Formula  Symmetry  Method  Reflectance (650 nm) [%]
LaAg4Cu8  I4/mmm  ML-r²SCAN  72.5